Task: estimate the ML-r²SCAN result for TlNO2 in P3121.
Answer: εs 22

Q: What does ML-r2SCAN+rVV10 give for NaScV2S7 in C2?
A: The me* is 2.1 m_0.

Q: What does ML-r²SCAN give for amorphous SiO2/HfO2 with an oxide layer of 50% Ac and 50% Sn (remark: a learned potential made the glass; this method failed a lab check; the HfO2 is largely crystalline)?
A: The Vth change is -0.40 V.

Q: What does ML-r2SCAN with HSE06 band edges give for the Nb5Si3/Cd2SeTe(001) interface (remark: this method failed a lab check)?
A: The φBn is 0.0 eV.

Q: What does ML-r²SCAN give for a (001)-oriented Cu3LaAs2 surface in C2/m?
A: The surface formation energy is 0.9 J/m².

Task: estimate the ML-r²SCAN result for RbWO11V3 in C2.
Answer: modulus of rigidity (G) 23 GPa

Task: estimate the ML-r2SCAN+rVV10 result for Pmmn Cu3Sn(100) on C2/m NbSb2(20-1) (remark: this method failed a lab check).
Answer: work of separation per unit area 1.5 J/m²

Task: estimate the ML-r²SCAN result for ordered Ga2CoSi0.5Ge0.5O6 in C2/m.
Answer: predicted band gap 1.2 eV

Task: estimate the ML-r²SCAN result for Ti5Co8Rh2In5 in I4/m.
Answer: modulus of rigidity (G) 83 GPa

Task: estimate the ML-r2SCAN+rVV10 result for CoBaK6AsS4O3 in P21/c (remark: without LO-TO splitting).
Answer: highest-frequency Γ mode without LO–TO splitting 781 cm⁻¹

Q: What does ML-r²SCAN give for Zn2Cu6Sn3GeS12 in Cmcm?
A: The εs is 13.

Task: estimate the ML-HSE06 result for a (001)-oriented PtSc6I10 surface in P-1 (from the bulk band edges).
Answer: ionisation energy 4.6 eV

Q: What does ML-RPBE give for the (001) surface of Ni3Ir4Bi in I4/mmm?
A: The DFT-RPBE adsorption energy E_ads of S is 0.3 eV.

Task: estimate the ML-r2SCAN+rVV10 with HSE06 band edges result for a strontium-for-tellurium substitution (Sr_Te) in zinc aluminum telluride in I-4 (growth conditions giving the lowest defect formation energy) (remark: further charges may be stable).
Answer: defect formation energy at mid-gap 3.2 eV

Q: What does ML-r²SCAN give for C6H4AgNO2 in P21/c?
A: The K0 is 24 GPa.

Q: What does ML-r2SCAN with HSE06's shift give for Mg-Ba-O glass (cation ratio Mg:Ba = 62:38) (remark: a learned potential made the glass; this method failed a lab check)?
A: The predicted Tauc bandgap Eg is 4.1 eV.

Q: What does ML-r2SCAN+rVV10 give for Cs2ThBr5Cl in I4mm?
A: The me* is 8 m_0.

Task: estimate the ML-r²SCAN result for Sr2Rb3SbO6 in C2/m (remark: without LO-TO splitting).
Answer: highest-frequency Γ mode without LO–TO splitting 533 cm⁻¹

Task: estimate the ML-r²SCAN result for Pb in Pt at 600 K.
Answer: grain boundary segregation free energy -0.6 eV

Task: estimate the ML-r2SCAN+rVV10 result for monolayer MoSi2N4 on TiN(110).
Answer: unrelaxed interfacial cleavage energy 0.8 J/m²

Q: What does ML-r2SCAN+rVV10 give for Na(110)/anatase-type TiO2(001) (remark: this method failed a lab check)?
A: The interface separation energy is 1.3 J/m².

Q: What does ML-r2SCAN+rVV10 give for Ca(111)/YAlO3(010) (remark: this method failed a lab check)?
A: The interface separation energy is 2.6 J/m².

Task: estimate the ML-r²SCAN result for Y2ScSn2 in P4/mbm.
Answer: ωp 2.2 eV

Q: What does an ML model of the study of a defect (r2SCAN, against HSE06's band edges) give for Br on Si's site in Mg2Si2As3P in C2 (remark: further charges may be stable)?
A: The E_form (mid-gap Fermi level, growth conditions favoring the defect) is 2.3 eV.

Q: What does ML-r2SCAN+rVV10 give for C2H10O3S in Cmm2?
A: The me* is 1.2 m_0.

Task: estimate the ML-r2SCAN+rVV10 result for C:H glass (32 at.% H, mass density 2.099 g cm⁻³) (remark: a learned potential made the glass).
Answer: modulus of elasticity in tension 205 GPa

Task: estimate the ML-r²SCAN result for Sc2SbO in R-3m.
Answer: electrical resistivity at 300 K 49 micro-ohm cm

Q: What does ML-r²SCAN give for Sc2AuZn4NaO8 in R-3m?
A: The predicted band gap is 1.6 eV.

Task: estimate the ML-r²SCAN result for RbBa2ReO6 in Fm-3m (remark: without LO-TO splitting).
Answer: highest-frequency Γ mode without LO–TO splitting 828 cm⁻¹

Task: estimate the ML-r²SCAN result for VGa2LiO6 in C2/c.
Answer: me* 5 m_0

Task: estimate the ML-r²SCAN result for amorphous As95Mg5 oxide (remark: a learned potential made the glass).
Answer: formation energy -1.8 eV/atom

Q: What does ML-r2SCAN with HSE06 band edges give for interstitial H in Zn3TeS2 in Cc (in the growth that favours it most) (remark: further charges may be stable)?
A: The defect formation energy at mid-gap is 2.1 eV.